Estimates from a network trained on simulations for possibly hypothetical materials (not calculations).

According to ML-r²SCAN+rVV10 with HSE06 band edges, La2Sn2O7(100) on top of In2Ge2O7(110) has a valence offset (film less substrate) of 0.8 eV.
According to an ML model of a dielectric-dependent hybrid + spin-orbit coupling, the KTaO3/La0.5Y0.5Al0.5Lu0.5O3 heterojunction grown on SrZrO3(001) (remark: this method failed a lab check) has a hole barrier from the first layer into the second of 0.0 eV.
According to ML-r²SCAN+U, the (10-11) surface of CoF7La (P31c) (from the bulk band edges) has an ionization energy of 9.7 eV.
At the ML-r²SCAN+rVV10 level, GeLa4O3Y4 (Cm) shows a predicted band gap of 0.0 eV.
According to ML-r²SCAN+rVV10 with HSE06 band edges, VNi3(101) on AlTaO4(010) (remark: this method failed a lab check) has an electron barrier of 0.7 eV.
According to ML-r2SCAN meta-GGA, AlK9Pt21Sn12V2 (Cm) has a formation energy of -0.5 eV/atom.
At the ML-r²SCAN+U level, a neutral missing O atom (v(O)) in Co5Ga7O28Sr8 (P1) (oxygen-rich environment) shows a formation energy of 0.3 eV.
According to ML-r2SCAN meta-GGA, amorphous zirconium-tellurium-selenium (16 at.% Zr, 39 at.% Te and 45 at.% Se) (remark: a learned potential made the glass) has a static dielectric constant of 23.
At the ML-r2SCAN meta-GGA level, Ge(001) contacted by HfNi2Si2 shows an interface energy of 1.2 J/m².
According to ML-r2SCAN meta-GGA, SiGe(110) contacted by LaNi3 has an interface energy of -0.9 J/m².
According to an ML model of the study of adsorption in HSE06+D4 (starting from r²SCAN+rVV10's structures), the (10-12) surface of LaScSbSe3N (P3m1) has an adsorption energy of S by HSE06+D4 of -0.7 eV.
According to ML-r2SCAN meta-GGA, the a-Al2O3/FeTi interface, with 4.5 interfacial O atoms per nm² (remark: a learned potential made the glass) has a unrelaxed work of separation of 3.0 J/m².
According to ML-r²SCAN on a learned potential's paths, N migration by the vacancy mechanism in Zr2TiN (Immm) (path: the easiest) has a migration barrier of 2.5 eV.
According to ML-r2SCAN meta-GGA, the (11-20) surface of SrZn3(CO3)4 (R32) has an ionization energy of 6.3 eV.
At the ML-r²SCAN+rVV10 with HSE06 band edges level, a missing Te atom (v(Te)) in As3BiTe6 (P2_1/m) (under the most favorable growth conditions for the defect) (remark: further charges may be stable) shows a formation energy with Fermi level in mid gap of 1.1 eV.
According to ML-r²SCAN+rVV10, ZrTe(11-20) on Be2C(111) (remark: this method failed a lab check) has a work of separation of 0.9 J/m².